Estimates, from a fitted model

Columns: ML-estimated band-gap energy [eV]; ML-estimated formation enthalpy [eV/atom]; ML-estimated bulk modulus [GPa]; ML-estimated thermal conductivity [W/(m K)]
Mg1.9SiNi0.1O4: 6.40 -3.1 145 6.2
Al2CuSe4: 1.75 -0.9 49.5 2.37
CsGdMn3O8: 1.69 -2.4 106 2.22
CsEuGeTe4 (space group P2_1, No. 4): 1.07 -1.0 15.7 0.61
B2FeS6Sn: 1.41 -0.54 43.5 2.54
CdDyKSe3: 2.47 -1.5 29.7 1.17
BiCsF2S6: 1.92 -0.8 17.5 0.61
Sn0.96Hg0.04S: 1.12 -0.50 33.2 1.15
YBrO: 5.78 -3.3 42.9 3.88
B4CdS11Zn4: 3.30 -0.73 48.1 2.17
KBr0.1Cl0.9 (space group Fm-3m, No. 225): 7.95 -2.2 17.9 3.62
BaSe2.7Te0.3: 1.53 -1.2 32.4 0.67
RbTe0.57Ge0.43Br3: 1.76 -1.2 14.1 0.348
In3RbTe5: 1.48 -0.58 15.9 0.58
Pt0.47Ge0.53S: 1.49 -0.54 94 6.8
CoCuOS: 0.99 -0.77 120 10.2